These calculated values have been blurred a little, so none is exact

alpha-Al2O3 (space group R-3c), interstitial H next to interstitial H / approximate HSE06 / reaction energy gain for H_i(+1) + H_i(+1) → H_i–H_i(+2): 0.43 eV
c-BN, nearest-neighbour pair of a single Mg atom replacing B and Mg at a site normally held by B / approximate HSE06 / binding energy for Mg_B(-1) + Mg_B(-1) → Mg_B–Mg_B(-2): -1.03 eV